At the ML-r²SCAN level, BaF6In [P2/c, No. 13] shows a crystal binding energy relative to isolated atoms of 4.1 eV atom⁻¹.

According to ML-r2SCAN+rVV10 with HSE06 band edges, a film of cubic CdSe(110) on cubic Ge(100) has a band offset CBM(CdSe) − CBM(Ge) of -0.7 eV.

At the ML-r²SCAN level, CaH6LaLi [P3, No. 143] shows a zero-point vibrational energy of 124 meV atom⁻¹.

According to ML-r²SCAN, La3Mg5Pd3Pt6Sb6Zn [Cm, No. 8] has a lowest bare plasma energy over all polarisations of 2.2 eV.